formula, space group, case, theory, remark, transition level above valence band (0/-1) [eV]
cubic Ba₃BeTe₄, P4̄3m, Te on the Ba site, ML-r²SCAN+rVV10 with HSE06 band edges, further charges may be stable, 1.34
Cu2MgSnS4, I-42m, Ni on Sn's site, ML-HSE06, further charges may be stable, 0.34
Ag6W3O8(RuO3)4, C2/c, Dy on Ru's site, ML-r²SCAN with HSE06 band edges, further charges may be stable; 4f levels left out, 0.53
tetragonal Ca₄Bi₂O, I4/mmm, Sc replacing Ca, ML-HSE06, further charges may be stable, 1.62
monoclinic Sr₆Pd₅O₁₅, C2, N replacing O, ML-HSE06, further charges may be stable, 1.19
HgGa2Se3, C2/m, Hg on Se's site, ML-HSE06, further charges may be stable, 1.37
rhombohedral Si₃Se₄, R3̄, Al replacing Si, ML-r²SCAN+rVV10 with HSE06 band edges, further charges may be stable, 0.70
orthorhombic Ga₂GeO₅, Cmcm, Mn replacing Ga, ML-r²SCAN with HSE06 band edges, further charges may be stable, 3.64
rhombohedral SrSnB₂S₆, R3̄, Sr on the B site, ML-DD-RSH-CAM, further charges may be stable, 1.38
monoclinic Zn₃Se₂S, Cc, Hg replacing Zn, ML-r²SCAN with HSE06 band edges, further charges may be stable, 2.67
hexagonal Bi₃(TeO₆)(BO₃), P6₃, N replacing O, ML-HSE06, further charges may be stable, 1.16
Ag2SnTe2S, Cmc21, N on Te's site, ML-DD-RSH-CAM, further charges may be stable, 0.14
tetragonal ZnSnP₂ (zinc tin phosphide), I4̄2d, P on the Zn site, ML-DD-RSH-CAM, further charges may be stable, 1.43
tetragonal Al₄C₂SeS, I4̄, Mg replacing Al, ML-HSE06, further charges may be stable, 0.91
rhombohedral CaSiF₆ (calcium hexafluorosilicate), R3̄m, Al replacing Si, ML-HSE06, further charges may be stable, 1.41
monoclinic KCO₂N₃, P2₁/c, O monovacancy, ML-PBE0, further charges may be stable, 4.59